# Values estimated by a neural network for possibly hypothetical materials

crystal, functional, remark, result
Cd0.75Mg0.25Te/CdTe on CdTe(110), ML-HSE06 + SOC, this method failed a lab check, E_c(CdTe) - E_c(Cd₀.₇₅Mg₀.₂₅Te) -0.20 eV
CdSe/Zn₀.₃₁₂₅Cd₀.₁₈₇₅Mg₀.₅Se₀.₇₅Te₀.₂₅ interface on Zn₀.₃₁₂₅Mg₀.₆₈₇₅Te(110), ML-HSE06 + SOC, this method failed a lab check, E_c(Zn₀.₃₁₂₅Cd₀.₁₈₇₅Mg₀.₅Se₀.₇₅Te₀.₂₅) - E_c(CdSe) 0.65 eV
In₀.₃₇₅Ga₀.₆₂₅As₀.₃₇₅P₀.₆₂₅/Hg₀.₂₅Zn₀.₇₅S₀.₁₂₅Se₀.₈₇₅ interface on GaAs(110), ML-HSE06 + SOC, this method failed a lab check, E_c(Hg₀.₂₅Zn₀.₇₅S₀.₁₂₅Se₀.₈₇₅) - E_c(In₀.₃₇₅Ga₀.₆₂₅As₀.₃₇₅P₀.₆₂₅) -0.40 eV
Ga₀.₃₁₂₅In₀.₆₈₇₅As/In₀.₅Al₀.₅As₀.₅₆₂₅P₀.₄₃₇₅ interface on In₀.₉₃₇₅Al₀.₀₆₂₅As(001), ML-HSE06 + SOC, this method failed a lab check, E_c(In₀.₅Al₀.₅As₀.₅₆₂₅P₀.₄₃₇₅) - E_c(In₀.₆₈₇₅Ga₀.₃₁₂₅As) 0.81 eV
GaSb₀.₉₃₇₅As₀.₀₆₂₅/AlSb₀.₇₅As₀.₂₅ interface on GaSb(001), ML-HSE06 + SOC, this method failed a lab check, E_c(AlAs₀.₂₅Sb₀.₇₅) - E_c(GaAs₀.₀₆₂₅Sb₀.₉₃₇₅) 0.37 eV
Ge₀.₅₆₂₅Si₀.₄₃₇₅/Sn₀.₁₂₅Ge₀.₈₇₅ interface on Si(001), ML-HSE06 + SOC, this method failed a lab check, E_c(Ge₀.₈₇₅Sn₀.₁₂₅) - E_c(Si₀.₄₃₇₅Ge₀.₅₆₂₅) 0.04 eV
Al0.8125Ga0.1875As0.875Sb0.125/Hg0.3125Mg0.6875S on GaAs(001), ML-HSE06 + SOC, this method failed a lab check, E_c(Hg₀.₃₁₂₅Mg₀.₆₈₇₅S) - E_c(Al₀.₈₁₂₅Ga₀.₁₈₇₅As₀.₈₇₅Sb₀.₁₂₅) -0.66 eV
Al0.875Ga0.125As/In0.375Al0.625As0.5P0.5 on GaAs(110), ML-HSE06 + SOC, this method failed a lab check, E_c(In₀.₃₇₅Al₀.₆₂₅As₀.₅P₀.₅) - E_c(Al₀.₈₇₅Ga₀.₁₂₅As) -0.07 eV
Ge₀.₂₈₁₂₅Si₀.₇₁₈₇₅/In₀.₃₇₅Ga₀.₆₂₅As₀.₁₂₅P₀.₈₇₅ interface on GaAs(110), ML-HSE06 + SOC, this method failed a lab check, E_c(In₀.₃₇₅Ga₀.₆₂₅As₀.₁₂₅P₀.₈₇₅) - E_c(Si₀.₇₁₈₇₅Ge₀.₂₈₁₂₅) 0.41 eV
In₀.₄₃₇₅Ga₀.₅₆₂₅As₀.₂₅P₀.₇₅/Ga₀.₆₂₅In₀.₃₇₅P interface on In₀.₃₇₅Ga₀.₆₂₅As(001), ML-HSE06 + SOC, this method failed a lab check, E_c(In₀.₃₇₅Ga₀.₆₂₅P) - E_c(In₀.₄₃₇₅Ga₀.₅₆₂₅As₀.₂₅P₀.₇₅) 0.14 eV
Ge₀.₅₆₂₅Si₀.₄₃₇₅/In₀.₃₇₅Al₀.₆₂₅As₀.₈₇₅P₀.₁₂₅ interface on Si₀.₇₅Ge₀.₂₅(001), ML-HSE06 + SOC, this method failed a lab check, E_c(In₀.₃₇₅Al₀.₆₂₅As₀.₈₇₅P₀.₁₂₅) - E_c(Si₀.₄₃₇₅Ge₀.₅₆₂₅) 0.08 eV
Ga₀.₈₇₅In₀.₁₂₅As/AlSb₀.₃₁₂₅P₀.₆₈₇₅ interface on MgS(110), ML-HSE06 + SOC, this method failed a lab check, E_c(AlP₀.₆₈₇₅Sb₀.₃₁₂₅) - E_c(In₀.₁₂₅Ga₀.₈₇₅As) -0.05 eV